Task: estimate the ML-r²SCAN+rVV10 with HSE06 band edges result for monolayer Bi2Te3 on RhTe2 (remark: this method failed a lab check).
Answer: electron barrier height -0.23 eV

Task: estimate the ML-r²SCAN+rVV10 with HSE06 band edges result for titanium(11-20)/monolayer gallium(II) sulfide (remark: this method failed a lab check).
Answer: electron barrier height 1.74 eV

Q: What does ML-r²SCAN+rVV10 with HSE06 band edges give for zirconium silicon sulfide/monolayer platinum disulfide (remark: this method failed a lab check)?
A: The electron barrier height is 0.72 eV.

Task: estimate the ML-r²SCAN+rVV10 with HSE06 band edges result for monolayer α-In2Se3 (tetrahedral In down) on In(001) (remark: this method failed a lab check).
Answer: electron barrier height 0.15 eV

Task: estimate the ML-r²SCAN+rVV10 with HSE06 band edges result for monolayer GaS on ZrSiTe (remark: this method failed a lab check).
Answer: electron barrier height 1.33 eV

Task: estimate the ML-r²SCAN+rVV10 with HSE06 band edges result for tin(101)/monolayer hafnium disulfide (remark: this method failed a lab check).
Answer: electron barrier height 0.28 eV

Q: What does ML-r²SCAN+rVV10 with HSE06 band edges give for titanium(10-11)/monolayer α-In2Se3 (tetrahedral indium down) (remark: this method failed a lab check)?
A: The electron barrier height is 0.44 eV.

Task: estimate the ML-r²SCAN+rVV10 with HSE06 band edges result for silver(111)/monolayer WSi2N4 (remark: this method failed a lab check).
Answer: electron barrier height 0.67 eV

Q: What does ML-r²SCAN+rVV10 with HSE06 band edges give for platinum ditelluride/monolayer α-In2Se3 (tetrahedral indium down) (remark: this method failed a lab check)?
A: The electron barrier height is 0.39 eV.

Task: estimate the ML-r²SCAN+rVV10 with HSE06 band edges result for indium(001)/monolayer indium monoselenide (remark: this method failed a lab check).
Answer: electron barrier height 0.14 eV

Q: What does ML-r²SCAN+rVV10 with HSE06 band edges give for palladium(111)/monolayer phosphorene (remark: this method failed a lab check)?
A: The electron barrier height is 0.50 eV.

Task: estimate the ML-r²SCAN+rVV10 with HSE06 band edges result for monolayer MoSi2N4 on VTe2 (remark: this method failed a lab check).
Answer: electron barrier height 1.12 eV

Task: estimate the ML-r²SCAN+rVV10 with HSE06 band edges result for rhodium(111)/monolayer zirconium nitride chloride (remark: this method failed a lab check).
Answer: electron barrier height 0.25 eV

Task: estimate the ML-r²SCAN+rVV10 with HSE06 band edges result for cobalt disilicide (110)/monolayer bismuth telluride (remark: this method failed a lab check).
Answer: electron barrier height -0.61 eV

Task: estimate the ML-r²SCAN+rVV10 with HSE06 band edges result for cobalt disilicide (111)/monolayer tin disulfide (remark: this method failed a lab check).
Answer: electron barrier height 0.15 eV

Q: What does ML-r²SCAN+rVV10 with HSE06 band edges give for titanium carbide (100)/monolayer MoSi2N4 (remark: this method failed a lab check)?
A: The electron barrier height is 0.77 eV.

Task: estimate the ML-r²SCAN+rVV10 with HSE06 band edges result for monolayer PtSe2 on Cr(110) (remark: this method failed a lab check).
Answer: electron barrier height 1.24 eV

Task: estimate the ML-r²SCAN+rVV10 with HSE06 band edges result for monolayer GaTe on CoSi2(110) (remark: this method failed a lab check).
Answer: electron barrier height 0.64 eV

Task: estimate the ML-r²SCAN+rVV10 with HSE06 band edges result for molybdenum(110)/monolayer gallium(II) sulfide (remark: this method failed a lab check).
Answer: electron barrier height 0.82 eV

Task: estimate the ML-r²SCAN+rVV10 with HSE06 band edges result for cobalt(0001)/monolayer gallium selenide (remark: this method failed a lab check).
Answer: electron barrier height 0.74 eV

Q: What does ML-r²SCAN+rVV10 with HSE06 band edges give for nickel disilicide (110)/monolayer tin monoxide (remark: this method failed a lab check)?
A: The electron barrier height is 1.51 eV.

Task: estimate the ML-r²SCAN+rVV10 with HSE06 band edges result for chromium(110)/monolayer zirconium disulfide (remark: this method failed a lab check).
Answer: electron barrier height 0.65 eV

Task: estimate the ML-r²SCAN+rVV10 with HSE06 band edges result for monolayer phosphorene on VS2 (remark: this method failed a lab check).
Answer: electron barrier height 1.28 eV

Task: estimate the ML-r²SCAN+rVV10 with HSE06 band edges result for hafnium nitride (100)/monolayer WSSe (Se side down) (remark: this method failed a lab check).
Answer: electron barrier height 0.36 eV

Q: What does ML-r²SCAN+rVV10 with HSE06 band edges give for zirconium nitride (100)/monolayer indium monoselenide (remark: this method failed a lab check)?
A: The electron barrier height is 0.26 eV.

Task: estimate the ML-r²SCAN+rVV10 with HSE06 band edges result for monolayer GeS on As(01-12) (remark: this method failed a lab check).
Answer: electron barrier height 1.30 eV

Task: estimate the ML-r²SCAN+rVV10 with HSE06 band edges result for nickel disilicide (111)/monolayer tin monoxide (remark: this method failed a lab check).
Answer: electron barrier height 1.65 eV

Task: estimate the ML-r²SCAN+rVV10 with HSE06 band edges result for indium(101)/monolayer tin disulfide (remark: this method failed a lab check).
Answer: electron barrier height 0.16 eV

Q: What does ML-r²SCAN+rVV10 with HSE06 band edges give for monolayer SnSe on Cu(111) (remark: this method failed a lab check)?
A: The electron barrier height is 0.71 eV.

Task: estimate the ML-r²SCAN+rVV10 with HSE06 band edges result for niobium disulfide/monolayer tungsten diselenide (remark: this method failed a lab check).
Answer: electron barrier height 1.92 eV

Q: What does ML-r²SCAN+rVV10 with HSE06 band edges give for iron(110)/monolayer gallium selenide (remark: this method failed a lab check)?
A: The electron barrier height is 0.85 eV.

Q: What does ML-r²SCAN+rVV10 with HSE06 band edges give for titanium nitride (110)/monolayer gallium selenide (remark: this method failed a lab check)?
A: The electron barrier height is 0.90 eV.